Estimated by a model fitted to DFT

C on N's site next to Sn on B's site in h-BN [P63/mmc] was studied in ML-estimated HSE06 (remark: shallow levels aren't counted), where its ε(0/-2) above the valence band maximum equals 4.88 eV. Within estimated r2SCAN, K_C + V_C complex with charge +1 in SiC (4H) is found to have a migration barrier of 5.21 eV. A complex of a vacancy on the indium site and a lithium atom at an interstitial site in cubic InP [F-43m] was studied in ML-HSE06 (remark: shallow levels aren't counted), where its thermodynamic +1/0 level above the valence band equals 0.18 eV. Within ML-predicted HSE06, an extra Ni atom between lattice sites in the first coordination shell of B occupying one Si site in zinc-blende SiGe (an ordered alloy) is found to have an association energy for B_Si(-1) + Ni_i(+1) → B_Si–Ni_i(0) of 0.52 eV. The P_Si-Cu_i pair in α-quartz SiO2 was studied in ML-predicted HSE06, where its binding energy (positive if they attract) (between neutral defects) equals 3.88 eV. A nearest-neighbor pair of a Li atom at an interstitial site and Ca substituting for Mo in 2H-MoS2 was studied in ML-estimated HSE06 (remark: shallow levels aren't counted), where its 0/-1 thermodynamic level below the CBM equals 1.26 eV. Within ML-predicted HSE06, Al on Ga's site next to Mo on Ga's site in wurtzite GaN [P63mc] (remark: shallow levels aren't counted) is found to have a ε(+2/+1) above the valence band maximum of 1.52 eV. Within ML-estimated HSE06, the nearest-neighbour configuration of Fe substituting for Ga and K occupying one In site in InGaZnO4 [P2/m] (an ordered alloy) is found to have a pair binding energy at total charge +1 of 0.42 eV. Within ML-predicted HSE06, the Hf-on-Ga substitution directly beside Mo at a site normally held by Ga in monoclinic Ga2O3 is found to have an energy gain upon Hf_Ga(+1) + Mo_Ga(0) → Hf_Ga–Mo_Ga(+1) of 0.07 eV. Within ML-estimated HSE06, substitutional Te on the O sublattice diffusing with a O vacancy [+2] in litharge-type SnO is found to have an activation energy for migration of 1.93 eV. Ba substituting for Sc next to a vanadium interstitial in C-type Sc<sub>2</sub>O<sub>3</sub> was studied in ML-HSE06 hybrid DFT, where its binding energy (positive if they attract) (Ba_Sc(-1) + vanadium_i(+3) → Ba_Sc–vanadium_i(+2)) equals 1.1 eV. Within ML-predicted HSE06, one Mg atom in place of a host Zr atom adjacent to the W-on-Zr substitution in HfZrO4 [Pc] (an ordered alloy) (remark: shallow levels aren't counted) is found to have a +2/0 level, VBM-referenced of 0.84 eV. Within surrogate HSE06, a complex of a single Li atom replacing Sn and the Sn_i defect at nearest-neighbour separation in rutile SnO2 [P42/mnm] is found to have a binding energy with pair and constituents neutral of 8.61 eV. Within ML-estimated r2SCAN, the +4 state of Mo on interstitial sites in InGaAs2 [P-4m2] (ordered zinc-blende) is found to have a hopping barrier for long-range diffusion of 1.37 eV. Within estimated HSE06, a complex of one Ti atom in place of a host C atom and the Ge_C substitutional defect at nearest-neighbour separation in diamond is found to have a charge-conserving binding energy for Ge_C(0) + Ti_C(0) → Ge_C–Ti_C(0) of -1.75 eV. Within ML-HSE06, tin on the germanium site next to substitutional zinc on the germanium sublattice in diamond-cubic Ge [Fd-3m] (remark: shallow levels aren't counted) is found to have a ε(-1/-2) above the valence band maximum of 0.18 eV. Ge at a Si site next to La substituting for Si in orthorhombic Si2N2O was studied in ML-predicted HSE06, where its binding energy of the 0 complex equals 0.23 eV. Co(N) diffusing via V(N) in TaN [P-6m2] (WC-type) was studied in ML-r2SCAN, where its migration barrier equals 4.39 eV. A single Be interstitial next to Li at an interstitial site in β-Si3N4 [P63/m] was studied in surrogate HSE06, where its equilibrium binding energy at mid-gap equals -0.17 eV. A Zn atom occupying a Sr site beside In at a Sr site in tetragonal SrTiO3 was studied in estimated HSE06, where its binding energy (positive if they attract) (In_Sr(+1) + Zn_Sr(+1) + h⁺ → In_Sr–Zn_Sr(+3)) equals 0.1 eV. A single Y atom replacing Ge and an extra Ni atom between lattice sites side by side in rutile GeO2 was studied in ML-HSE06 (remark: shallow levels aren't counted), where its position of the +1/0 level above the VBM equals 2.34 eV. The +1 state of Ta atom at an interstitial site in zinc-blende GaAs was studied in ML-predicted HSE06, where its rate-limiting migration barrier equals 1.69 eV. Mg migration by the vacancy mechanism in Nb [Im-3m] (bcc, on Nb's site, paired with a vacancy of Nb) was studied in ML-predicted r2SCAN, where its migration energy equals 0.88 eV. Within surrogate HSE06, a nearest-neighbor pair of interstitial Na and a Cr atom at an interstitial site in diamond cubic Si [Fd-3m] is found to have a neutral binding energy of 0.3 eV.